Estimates, from a fitted model

# ML-estimated heat of formation [eV/at.]
Pt4Sb3 (Cm) = -0.46
Sc2Co3S6 = -1.2
Y(AgO)3 = -1.5
RhSeO4F = -1.0
LiCdCl3 = -1.6
TlSe2 = -0.20
Cu8GeTe6 = -0.14
Ba5CrBi4O14 = -2.2